{"compound": "O-terminated diamond(111) with a Nb overlayer", "method": "ML-r²SCAN", "interface energy [J/m²]": -5.68}
{"compound": "Na on diamond(001)", "method": "ML-r²SCAN", "interface energy [J/m²]": 4.47}
{"compound": "Si(111) with a EuSi2 overlayer", "method": "ML-r²SCAN", "interface energy [J/m²]": 0.70}
{"compound": "AlGaAs2(110) with a HfCo overlayer", "method": "ML-r²SCAN", "interface energy [J/m²]": 0.78}
{"compound": "CdSe(10-10) with a WB2 overlayer", "method": "ML-r²SCAN", "interface energy [J/m²]": 1.71}
{"compound": "Bi on GaN(000-1)", "method": "ML-r²SCAN", "interface energy [J/m²]": 1.47}
{"compound": "GaAs(001) with a Cu2Sb overlayer", "method": "ML-r²SCAN", "interface energy [J/m²]": 0.69}
{"compound": "GaAs(001) with a Nb5Te4 overlayer", "method": "ML-r²SCAN", "interface energy [J/m²]": 0.56}
{"compound": "Si(110) with a Ti3Ir overlayer", "method": "ML-r²SCAN", "interface energy [J/m²]": -0.04}
{"compound": "HfC on BP(110)", "method": "ML-r²SCAN", "interface energy [J/m²]": 1.65}
{"compound": "β-Ga2O3(001) with a Ta3Sb overlayer", "method": "ML-r²SCAN", "interface energy [J/m²]": -0.56}
{"compound": "AlGaN2(0001) with a Nb3Au2 overlayer", "method": "ML-r²SCAN", "interface energy [J/m²]": 0.99}
{"compound": "Si(001) with a VNi3 overlayer", "method": "ML-r²SCAN", "interface energy [J/m²]": -0.01}
{"compound": "ZnSe(001) with a LaPt5 overlayer", "method": "ML-r²SCAN", "interface energy [J/m²]": 0.34}
{"compound": "Sb on AlGaN2(000-1)", "method": "ML-r²SCAN", "interface energy [J/m²]": 1.76}
{"compound": "c-BN(110) with a ScB2 overlayer", "method": "ML-r²SCAN", "interface energy [J/m²]": 3.61}
{"compound": "GaN(000-1) with an ErSi overlayer", "method": "ML-r²SCAN", "interface energy [J/m²]": 0.44}
{"compound": "ZnO(000-1) with a MoIr3 overlayer", "method": "ML-r²SCAN", "interface energy [J/m²]": 2.28}
{"compound": "Pd3B on AlAs(110)", "method": "ML-r²SCAN", "interface energy [J/m²]": 0.34}
{"compound": "WIr on InP(110)", "method": "ML-r²SCAN", "interface energy [J/m²]": 1.04}
{"compound": "Si(110) with a LaZn5 overlayer", "method": "ML-r²SCAN", "interface energy [J/m²]": 0.72}
{"compound": "AlN(0001) with a MoPt2Si3 overlayer", "method": "ML-r²SCAN", "interface energy [J/m²]": 1.74}
{"compound": "3C-SiC(110) with a Mo2B overlayer", "method": "ML-r²SCAN", "interface energy [J/m²]": 2.69}